Estimates for ideal, clean interfaces

| Crystal | Method | Work of separation [J m-2] |
|---|---|---|
| P6/mmm YCu5(0001) on Pm-3m YB6(111) | ML-predicted r²SCAN+rVV10 | 2.68 |